# A fitted model's guesses for real and hypothetical materials

Q: What does ML-r²SCAN with HSE06 band edges give for Cl on S's site in Li4P2S6 (space group P-3m1) (in the growth that favours it most) (remark: further charges may be stable)?
A: The formation energy at the VBM for charge state 0 is 1.61 eV.

Q: What does ML-r²SCAN with HSE06 band edges give for the point defect V_Tl in triclinic Tl2Ga2Se3S (space group P-1) (in the growth limit that most favours this defect) (remark: further charges may be stable)?
A: The formation energy at the VBM for charge state 0 is 0.87 eV.

Q: What does ML-r²SCAN with HSE06 band edges give for the point defect Li_Sr in monoclinic Sr2P6O17 (space group P21) (in the growth limit that most favours this defect) (remark: further charges may be stable)?
A: The formation energy at the VBM for charge state 0 is 1.85 eV.

Task: estimate the ML-r²SCAN+rVV10 with HSE06 band edges result for the point defect Bi_Se in hexagonal InSe (space group P63/mmc) (in the growth limit that most favours this defect) (remark: further charges may be stable).
Answer: formation energy at the VBM for charge state 0 1.35 eV

Q: What does ML-r²SCAN with HSE06 band edges give for C on As's site in HgAs2 (space group P43212) (in the growth that favours it most) (remark: further charges may be stable)?
A: The formation energy at the VBM for charge state 0 is 3.41 eV.

Q: What does ML-r²SCAN+rVV10 with HSE06 band edges give for the point defect In_Zn in orthorhombic Zn5Te4S (space group Imm2) (in the growth limit that most favours this defect) (remark: further charges may be stable)?
A: The formation energy at the VBM for charge state 0 is 1.18 eV.

Q: What does ML-r²SCAN+rVV10 with HSE06 band edges give for the point defect Mn_Mg in orthorhombic Ba2MgBiSb (space group Cmc21) (in the growth limit that most favours this defect) (remark: further charges may be stable)?
A: The formation energy at the VBM for charge state 0 is 0.49 eV.

Task: estimate the ML-r²SCAN with HSE06 band edges result for the point defect O_i in monoclinic Ga2ZrO5 (space group P21/c) (in the growth limit that most favours this defect) (remark: further charges may be stable).
Answer: formation energy at the VBM for charge state 0 2.90 eV

Q: What does ML-r²SCAN with HSE06 band edges give for the point defect V_Se in cubic MgSe (space group F-43m) (in the growth limit that most favours this defect) (remark: further charges may be stable)?
A: The formation energy at the VBM for charge state 0 is 1.88 eV.

Q: What does ML-r²SCAN with HSE06 band edges give for Pr on Ag's site in AgAlSe2 (space group I-42d) (in the growth that favours it most) (remark: further charges may be stable)?
A: The formation energy at the VBM for charge state 0 is 3.69 eV.

Task: estimate the ML-r²SCAN with HSE06 band edges result for the point defect Bi_Li in rhombohedral Li4SrP2 (space group R-3m) (in the growth limit that most favours this defect) (remark: further charges may be stable).
Answer: formation energy at the VBM for charge state 0 2.20 eV

Q: What does ML-r²SCAN with HSE06 band edges give for the point defect N_O in hexagonal Na2Si4O9 (space group P63/m) (in the growth limit that most favours this defect) (remark: further charges may be stable)?
A: The formation energy at the VBM for charge state 0 is 2.40 eV.

Q: What does ML-r²SCAN with HSE06 band edges give for the point defect Si_P in orthorhombic Cd2GeP4 (space group Pnma) (in the growth limit that most favours this defect) (remark: further charges may be stable)?
A: The formation energy at the VBM for charge state 0 is 1.55 eV.

Task: estimate the ML-r²SCAN with HSE06 band edges result for interstitial O in YbSb3O9 (space group Cmcm) (in the growth that favours it most) (remark: further charges may be stable).
Answer: formation energy at the VBM for charge state 0 3.13 eV

Task: estimate the ML-r²SCAN+rVV10 with HSE06 band edges result for Cl on Te's site in Cu2GaAlTe4 (space group I-4) (in the growth that favours it most) (remark: further charges may be stable).
Answer: formation energy at the VBM for charge state 0 2.21 eV

Task: estimate the ML-r²SCAN with HSE06 band edges result for the point defect As_Si in cubic SiC (space group F-43m) (in the growth limit that most favours this defect) (remark: further charges may be stable).
Answer: formation energy at the VBM for charge state 0 2.24 eV

Q: What does ML-r²SCAN with HSE06 band edges give for the point defect Cu_Hg in triclinic Cu2SiHgTe2Se2 (space group P-1) (in the growth limit that most favours this defect) (remark: further charges may be stable)?
A: The formation energy at the VBM for charge state 0 is 0.50 eV.

Task: estimate the ML-r²SCAN with HSE06 band edges result for the point defect Sr_Ag in monoclinic Ag2Al2SeS3 (space group C2) (in the growth limit that most favours this defect) (remark: further charges may be stable).
Answer: formation energy at the VBM for charge state 0 2.81 eV

Task: estimate the ML-r²SCAN+rVV10 with HSE06 band edges result for Li on Cd's site in CdSiSb2 (space group I-42d) (in the growth that favours it most) (remark: further charges may be stable).
Answer: formation energy at the VBM for charge state 0 0.68 eV

Task: estimate the ML-r²SCAN+rVV10 with HSE06 band edges result for the point defect Ni_In in tetragonal Ag2InAlTe4 (space group I-4) (in the growth limit that most favours this defect) (remark: further charges may be stable).
Answer: formation energy at the VBM for charge state 0 1.17 eV

Q: What does ML-r²SCAN+rVV10 with HSE06 band edges give for Te vacancy in CdZn4Te4Se (space group Imm2) (in the growth that favours it most) (remark: further charges may be stable)?
A: The formation energy at the VBM for charge state 0 is 2.05 eV.

Task: estimate the ML-r²SCAN+rVV10 with HSE06 band edges result for the point defect N_S in rhombohedral WS2 (space group R3m) (in the growth limit that most favours this defect) (remark: further charges may be stable).
Answer: formation energy at the VBM for charge state 0 1.48 eV

Task: estimate the ML-r²SCAN with HSE06 band edges result for the point defect La_As in monoclinic RhAs2 (space group P21/c) (in the growth limit that most favours this defect) (remark: further charges may be stable).
Answer: formation energy at the VBM for charge state 0 3.05 eV

Q: What does ML-r²SCAN with HSE06 band edges give for the point defect Sb_Sn in monoclinic Cu6Zn3Sn3Se4S8 (space group Cm) (in the growth limit that most favours this defect) (remark: further charges may be stable)?
A: The formation energy at the VBM for charge state 0 is 0.88 eV.

Task: estimate the ML-r²SCAN with HSE06 band edges result for the point defect Ca_La in tetragonal LaBiCu2O2Se2 (space group P4mm) (in the growth limit that most favours this defect) (remark: further charges may be stable).
Answer: formation energy at the VBM for charge state 0 0.60 eV

Q: What does ML-r²SCAN with HSE06 band edges give for the point defect Sm_Zn in orthorhombic BaZn2Si2O7 (space group Cmcm) (in the growth limit that most favours this defect) (remark: further charges may be stable)?
A: The formation energy at the VBM for charge state 0 is 3.04 eV.

Q: What does ML-r²SCAN with HSE06 band edges give for Al on Ge's site in Li2GeO3 (space group Cmc21) (in the growth that favours it most) (remark: further charges may be stable)?
A: The formation energy at the VBM for charge state 0 is 1.79 eV.

Task: estimate the ML-r²SCAN+rVV10 with HSE06 band edges result for the point defect Li_Cd in monoclinic CdZnS2 (space group Cm) (in the growth limit that most favours this defect) (remark: further charges may be stable).
Answer: formation energy at the VBM for charge state 0 1.11 eV

Q: What does ML-r²SCAN+rVV10 with HSE06 band edges give for the point defect V_Hg in tetragonal Mg3HgTe4 (space group I-42m) (in the growth limit that most favours this defect) (remark: further charges may be stable)?
A: The formation energy at the VBM for charge state 0 is 2.32 eV.

Q: What does ML-r²SCAN with HSE06 band edges give for the point defect O_i in monoclinic LiNb3O8 (space group C2/c) (in the growth limit that most favours this defect) (remark: further charges may be stable)?
A: The formation energy at the VBM for charge state 0 is 2.70 eV.

Q: What does ML-r²SCAN with HSE06 band edges give for the point defect V_Be in chalcopyrite BeGeAs2 (in the growth limit that most favours this defect) (remark: further charges may be stable)?
A: The formation energy at the VBM for charge state 0 is 2.07 eV.

Q: What does ML-r²SCAN with HSE06 band edges give for the point defect S_F in rhombohedral BaSiF6 (space group R-3m) (in the growth limit that most favours this defect) (remark: further charges may be stable)?
A: The formation energy at the VBM for charge state 0 is 2.59 eV.